A fitted model's guesses for materials that may not exist (not calculations):

compound & symmetry & system & functional & remark & result \\
\hline
In$_3$SbSe$_2$ & Immm & interchange of one In atom and one Sb atom, charge: 0 & ML-r2SCAN meta-GGA & - & energy to exchange two nearby atoms 0.74 eV \\
CoAl$_2$Se$_3$S & Cm & - & ML-r2SCAN meta-GGA & without LO-TO splitting & highest zone-center phonon 446 cm⁻¹ \\
Rb$_6$TmAgP$_2$Se$_{15}$ & P$\bar{4}$ & - & ML-r2SCAN and r2SCAN+rVV10 & - & electronic permittivity 5.08 \\
amorphous Zr25Sb27Se26Te22 & - & - & ML-r2SCAN+rVV10 & a learned potential made the glass & density 5.67 g/cm³ \\